The numbers that follow are not calculations or measurements: all are machine-learned estimates of what the specified method would give. Some random noise has been added.

Surrogate r2SCAN | the Fe_i defect at the buried interface of IrGe-covered Si(111) (remark: an idealized interface) | segregation energy (best interface site versus semiconductor bulk, negative values favour pile-up) | about -0.84 eV
For the TiAl(101)/Hf-ended orthorhombic perovskite-type SrHfO3(101) boundary decorated with 6.8e14 Mn atoms per square centimetre (remark: not checked against measurements), the surrogate r2SCAN work of separation (relaxed, with the impurity staying on whichever surface gives the lower energy) is 1.7 J/m².
The surrogate r2SCAN value of the interfacial dopant segregation energy for interstitial Pd at the plane of contact between Ca5Si3 and Ge(111) (remark: an idealized interface) is about -2.2 eV.
For reference, the surrogate HSE06 complex binding energy (sum of the two neutral formation energies minus that of the neutral pair) for Ga occupying one Al site adjacent to an interstitial H atom in θ-Al2O3 is 1.5 eV.
With the surrogate HSE06 functional, the neutral complex binding energy for O substituting for Se as a nearest neighbour of a single Sb atom replacing W in bulk 2H-WSe2 works out to 0.7 eV.
With surrogate HSE06, the defect binding energy (pair and separate parts all uncharged, positive means bound) for a complex of interstitial Mn and one Hf atom in place of a host Cu atom at nearest-neighbour separation in cuprite Cu2O is about 2.3 eV.
